Properties predicted by machine learning for known or invented materials:

Crystal	Symmetry	Case	Method	Remark	Result
InGaP₂(001) with a ReO₃ overlayer	-	-	ML-r2SCAN meta-GGA	-	specific interfacial energy -0.80 J/m^2
YMoAlC	F-43m	-	ML-r2SCAN meta-GGA	-	modulus of rigidity (G) 65 GPa
orthorhombic lanthanum fluoride LaF₃	Pnma	(210) facet, from the bulk band edges	ML-HSE06 hybrid DFT	-	IP 10.02 eV
a-Fe₆₃Ir₃₁Ta₆ (at.%)	-	-	ML-r2SCAN meta-GGA	a learned potential made the glass; the modulus is about 15% above a fully relaxed glass's	Young's modulus E 155 GPa
PbS(110) [Fm3̄m]/Ba₃SiO₅(112) [I4/mcm]	-	-	ML-r2SCAN+rVV10	this method failed a lab check	work per unit area to separate the interface into two free surfaces 0.79 J/m^2
amorphous Fe54Al46 oxide	-	-	ML-r2SCAN meta-GGA	a learned potential made the glass	DC dielectric constant 11.9
NaBeN	P4/nmm	-	ML-r2SCAN meta-GGA	-	formation energy from the elements -0.67 eV/atom
amorphous Y₀.₉Hf₀.₁O₁.₁₃N₀.₂₈/4H-SiC	-	-	ML-r2SCAN with hybrid band edges	a learned potential made the glass; this method failed a lab check	conduction-edge offset (Y₀.₉Hf₀.₁O₁.₁₃N₀.₂₈ relative to 4H-SiC) -0.14 eV
rhombohedral bismuth zinc titanium sulfide Bi₂ZnTiS₆	R3	-	ML-r2SCAN+rVV10	-	bulk elastic modulus 58 GPa
tetragonal zirconium vanadium palladium nitride Zr₂VPdN	P4/mmm	(211) facet	ML-r2SCAN meta-GGA	-	surface energy 2.12 J/m^2
monoclinic Cs₂W₃O₉(TeO₃)	P2₁/c	-	ML-r2SCAN meta-GGA	-	hole effective mass m_p* 7.0 m0
Pnma YCrO3(001) on I23 Bi12SiO20(100)	-	-	ML-r2SCAN+rVV10 with HSE06 band edges	-	E_v(YCrO₃) - E_v(Bi₁₂SiO₂₀) 0.52 eV
monoclinic iron titanium oxide FeTiO₃	Cc	neutral vacant oxygen site, at the O-rich extreme	ML-r2SCAN+U	-	formation energy E_f 5.62 eV
Ru in Ta at 550 K	-	-	ML-r2SCAN meta-GGA	-	ΔG_seg at grain boundaries -0.44 eV
tetragonal Sr₅ZnAt₄	I4/m	-	ML-r2SCAN+rVV10	-	predicted bandgap energy 0.00 eV
monoclinic La₂PdIr intermetallic	P2₁/m	-	ML-r2SCAN meta-GGA	-	plasma frequency 4.30 eV